| Compound | Space group | System | Method | Remark | Result |
|---|---|---|---|---|---|
| Ni2Fe6CaO12 | P-1 | at a temperature of 300 K | ML-r2SCAN+U | - | isotope-pure lattice thermal conductivity (LTC) 6 W m⁻¹ K⁻¹ |
| (111)-oriented Rh7Sb surface | Fm-3m | - | ML-DFT (r2SCAN) | - | specific surface energy 1.8 J/m2 |
| junction between GaSb0.875As0.125 and GaSb, pseudomorphic on Si0.375Ge0.625(001) | - | - | ML-HSE06+SOC | this method failed a lab check | E_v(GaAs0.125Sb0.875) - E_v(GaSb) -0.1 eV |
| amorphous SiO2/HfO2 gate stack with 50% Ce–50% In oxide dipole layer | - | - | ML-DFT (r2SCAN) | a learned potential made the glass; this method failed a lab check; the HfO2 is largely crystalline | change in threshold voltage -0.34 V |